* AlGaCu2Te4 (space group I-4, tetragonal), Sb-for-Al substitution (Sb(Al)): ML-HSE06 (remark: further charges may be stable) acceptor ionization energy (0/-) 1.2 eV
* Na4TlSbPdF10 (space group P-1, triclinic): ML-r2SCAN clamped-ion dielectric permittivity ε(∞) 2.5
* amorphous Ta66La34 oxide: ML-r2SCAN with HSE06's shift (remark: a learned potential made the glass; this method failed a lab check) predicted Tauc gap 4.9 eV
* Zr0.8Mg0.2O1.8 on a GaAs substrate: ML-r2SCAN with hybrid band edges (remark: a learned potential made the glass; this method failed a lab check) electron barrier height 1.7 eV